A fitted model's guesses

ML-r2SCAN+rVV10 gives tetragonal ordered Mg0.5Cd0.5Sc5Se4N4 in P4/mmm an incompressibility of 100 GPa. ML-r²SCAN predicts that rhombohedral Au2RhPd4Y in R-3m has an incompressibility of 154 GPa. ML-PBEsol predicts that orthorhombic AlPt2Ba5O11 in Pnma has an incompressibility of 94 GPa. ML-r²SCAN gives Th7Al28SiC29 in P21 an incompressibility of 162 GPa. ML-r²SCAN gives Ta3IrAl2C in Fd-3m an incompressibility of 245 GPa. ML-r2SCAN+rVV10 gives orthorhombic Rb2C2S4 in Pbam an incompressibility of 18 GPa. ML-r2SCAN+rVV10 gives cubic LuNaFr2I6 in P-43m an incompressibility of 16 GPa. ML-r2SCAN+rVV10 gives rhombohedral Pb5Pd2Te2 in R-3m an incompressibility of 49 GPa. ML-r²SCAN predicts that orthorhombic MgGa2N in Cmcm has an incompressibility of 90 GPa. ML-r2SCAN+rVV10 gives MgBiGaS4 in P-1 an incompressibility of 38 GPa. ML-r2SCAN+U predicts that tetragonal Cu2Co22Ca3Te3O44 in P4mm has an incompressibility of 151 GPa. ML-r²SCAN predicts that monoclinic AlSiS3 in C2/m has an incompressibility of 30 GPa. ML-r²SCAN predicts that tetragonal InTi3BaN2 in P4/mmm has an incompressibility of 88 GPa. ML-r2SCAN+rVV10 predicts that monoclinic ZnC3O3N5H5 in Cc has an incompressibility of 31 GPa. ML-r2SCAN+U gives Y2MgSiO6 in P21 an incompressibility of 148 GPa. ML-r²SCAN predicts that hexagonal Sn3Au2PtNa3 in P-62m has an incompressibility of 62 GPa. ML-r²SCAN predicts that YMgIr4 in F-43m has an incompressibility of 215 GPa. ML-r2SCAN+rVV10 gives hexagonal C3TeN4 in P63mc an incompressibility of 27 GPa. ML-r²SCAN predicts that monoclinic HfUSc2MnN5 in Cm has an incompressibility of 201 GPa. ML-r2SCAN+rVV10 predicts that DySi3O in P-3m1 has an incompressibility of 106 GPa. ML-r²SCAN predicts that Sc2GaNiRh2 in P63/mmc has an incompressibility of 150 GPa. ML-r2SCAN+rVV10 gives AgCuKZnBr6 in C2 an incompressibility of 19 GPa. ML-r²SCAN gives orthorhombic Rb2C2 in Pnma an incompressibility of 19 GPa. ML-r²SCAN gives ZrMg4Sn4 in I4/mmm an incompressibility of 57 GPa.